Estimates, from a fitted model

Columns: ML-estimated modulus of compression [GPa]; ML-estimated Debye temperature θ_D [K]; ML-estimated room-temperature thermal conductivity [W m⁻¹ K⁻¹]; ML-estimated formation energy [eV/at.]
In8Gd2Sb = 55 180 21 -0.45
SeGe3 = 37.5 230 6.8 -0.14
YbRh5Ni (P4/mmm) = 197 340 28 -0.29
S0.6Se0.4Cl6 = 8.5 150 1.0 -0.37
LaScP = 73 320 6.6 -1.23
Mn3.4Sn0.6 = 85 340 5.9 -0.03
Ti1.7Cu0.3O3 (R-3, rhombohedral) = 191 620 2.2 -3.00
Ru2Ho2S7 = 111 340 3.1 -1.32
Al6Gd6Ba3As4O27 = 102 400 1.8 -3.13
CaGe3O4 (Pm-3n, cubic) = 48.5 330 3.2 -1.88
Mn2B7 = 249 1100 31 -0.27
HfGe0.0398Ga0.9542 = 129 310 14 -0.58
Cu5Co8 = 157 400 90 0.05
Si0.95Ge0.05Bi12O20 (I23, cubic) = 69 240 1.1 -1.45
Fe0.31Pt0.69 (Fm-3m) = 244 280 36 -0.21
Li4Si24 = 87 580 12 -0.07